ML-r2SCAN+rVV10 gives P2Te [C2/m, #12] an rms band velocity at the Fermi level of 7.44 ×10⁵ m/s. ML-r2SCAN predicts that RhGe7Sn5 [Imm2, #44] has an rms band velocity at the Fermi level of 5.27 ×10⁵ m/s. ML-r2SCAN predicts that V8IrPd3Rh24 [I4/mmm] has an rms band velocity at the Fermi level of 3.67 ×10⁵ m/s. ML-r2SCAN gives Ti6CrAl2 [P-62m] an rms band velocity at the Fermi level of 1.57 ×10⁵ m/s.